ML estimates for materials that may not exist

[ML-r2SCAN + SOC] C22H38N2O6S2 [No. 2]: conduction band spin-splitting energy = 0.0 meV
[ML-r2SCAN + SOC] CdH2Br2 [No. 12]: conduction band spin-splitting energy = 0.0 meV
[ML-r2SCAN + SOC] AuScSnSe3 [No. 62]: conduction band spin-splitting energy = 0.0 meV
[ML-r2SCAN + SOC] Zn(HF2)2 [No. 70]: conduction band spin-splitting energy = 0.0 meV
[ML-r2SCAN + SOC] Ca3Mg2Be3Hg2O10 [No. 14]: conduction band spin-splitting energy = 0.0 meV
[ML-r2SCAN + SOC] Au2SiS3 [No. 9]: conduction band spin-splitting energy = 21.8 meV
[ML-r2SCAN + SOC] SbClOF8 [No. 33]: conduction band spin-splitting energy = 0.1 meV
[ML-r2SCAN + SOC] Cs4BaU3O12 [No. 229]: conduction band spin-splitting energy = 0.0 meV
[ML-r2SCAN + SOC] C15H14ClNO2 [No. 5]: conduction band spin-splitting energy = 0.0 meV
[ML-r2SCAN + SOC] Rb2GdNb5O15 [No. 65]: conduction band spin-splitting energy = 0.0 meV
[ML-r2SCAN + SOC] Ga2Te2Se [No. 9]: conduction band spin-splitting energy = 16.6 meV
[ML-r2SCAN + SOC] GdYTeO6 [No. 11]: conduction band spin-splitting energy = 0.0 meV
[ML-r2SCAN + SOC] Na3Ac4Fe3B6O23 [No. 2]: conduction band spin-splitting energy = 0.0 meV
[ML-r2SCAN + SOC] AuTeO4 [P-1]: conduction band spin-splitting energy = 0.0 meV
[ML-r2SCAN + SOC] Sr4Ca4P4OF2 [P4mm]: conduction band spin-splitting energy = 0.0 meV
[ML-r2SCAN + SOC] Ba3CaSe4 [No. 123]: conduction band spin-splitting energy = 0.0 meV